Surrogate-model predictions

{"formula": "IrGe(001) [Pnma] on top of Nb3Au(100) [Pm-3n]", "xc": "ML-predicted r²SCAN+rVV10", "separation work [J m-2]": 3.96}
{"formula": "Fm-3m K2Te(111) on Pca21 Bi2MoO6(120)", "xc": "ML-predicted r²SCAN+rVV10", "separation work [J m-2]": 0.63}
{"formula": "R-3m B(11-20) on P4/nmm PrOI(001)", "xc": "ML-predicted r²SCAN+rVV10", "separation work [J m-2]": 0.33}
{"formula": "Li(110) [Im-3m] on top of V3Sb(100) [Pm-3n]", "xc": "ML-predicted r²SCAN+rVV10", "separation work [J m-2]": 1.87}
{"formula": "Pd2Si(10−11) covered by CuPd(110)", "xc": "ML-predicted r²SCAN+rVV10", "remark": "this method has passed no lab check, and failed one on pairs that react", "ideal work of separation (W_sep) [J m-2]": 3.1}
{"formula": "P6322 Ni3N(0001) on Pm-3m TiTc(111)", "xc": "ML-predicted r²SCAN+rVV10", "separation work [J m-2]": 5.18}
{"formula": "PdCoO2(01-12) [R-3m] on top of Sr4P2O(110) [I4/mmm]", "xc": "ML-predicted r²SCAN+rVV10", "remark": "this method failed a lab check: work of separation", "separation work [J m-2]": 1.06}
{"formula": "SrNbO3(100) [Pnma] on top of MoO3(100) [Pnma]", "xc": "ML-predicted r²SCAN+rVV10", "remark": "this method failed a lab check: work of separation", "separation work [J m-2]": 3.3}
{"formula": "AlInAs2(001) [P-4m2] [zincblende (100)] on top of Mg2Sn(111) [Fm-3m]", "xc": "ML-predicted r²SCAN+rVV10", "separation work [J m-2]": 1}
{"formula": "Fd-3m LuIr2(100) on Pnnm CuSe2(010)", "xc": "ML-predicted r²SCAN+rVV10", "separation work [J m-2]": 3.12}
{"formula": "InTe(110) [Fm-3m] on top of SrCeN2(10-14) [R-3m]", "xc": "ML-predicted r²SCAN+rVV10", "remark": "this method failed a lab check: work of separation", "separation work [J m-2]": 0.88}
{"formula": "Sr(111) on ReO3(110) (rhenium trioxide structure)", "xc": "ML-predicted r²SCAN+rVV10", "remark": "this method has passed no lab check, and failed one on pairs that react", "ideal work of separation (W_sep) [J m-2]": 2.59}
{"formula": "Er(0001) [P63/mmc] on top of Pt3Si(11-1) [C2/m]", "xc": "ML-predicted r²SCAN+rVV10", "separation work [J m-2]": 4.47}
{"formula": "R-3c TeO3(11-20) on I-42m Cu2ZnGeS4(001)", "xc": "ML-predicted r²SCAN+rVV10", "separation work [J m-2]": 1.03}
{"formula": "Ru(0001) [P63/mmc] on top of PtF4(100) [Fdd2]", "xc": "ML-predicted r²SCAN+rVV10", "remark": "this method failed a lab check: work of separation", "separation work [J m-2]": 2.13}
{"formula": "La3TaO7(110) [Cmcm] on top of Ag2BaSnS4(010) [I222]", "xc": "ML-predicted r²SCAN+rVV10", "separation work [J m-2]": 0.99}
{"formula": "P21/m Ta2Se3(10-1) on I41/amd Sn(110)", "xc": "ML-predicted r²SCAN+rVV10", "separation work [J m-2]": 0.48}
{"formula": "SiTe2(10-10) [P-3m1] on top of CaMoO4(112) [I41/a]", "xc": "ML-predicted r²SCAN+rVV10", "remark": "this method failed a lab check: work of separation", "separation work [J m-2]": 0.63}
{"formula": "Pm-3m ZrRu(110) on P63/mmc Co(10-11)", "xc": "ML-predicted r²SCAN+rVV10", "separation work [J m-2]": 4.42}
{"formula": "Au(111) [Fm-3m] on top of ZrPtGe(100) [Pnma]", "xc": "ML-predicted r²SCAN+rVV10", "separation work [J m-2]": 3.42}
{"formula": "NiB(010) [Cmcm] on top of Th(111) [Fm-3m]", "xc": "ML-predicted r²SCAN+rVV10", "separation work [J m-2]": 3.49}
{"formula": "Pm-3m HfIr3(100) on P-3m1 La2O2S(01-11)", "xc": "ML-predicted r²SCAN+rVV10", "remark": "this method failed a lab check: work of separation", "separation work [J m-2]": 1.92}
{"formula": "TiNiSn(110) [F-43m] on top of Pb3O4(110) [Pbam]", "xc": "ML-predicted r²SCAN+rVV10", "separation work [J m-2]": 1.95}
{"formula": "GaSb(100) [F-43m] on top of K2MgH4(001) [I4/mmm]", "xc": "ML-predicted r²SCAN+rVV10", "separation work [J m-2]": 0.33}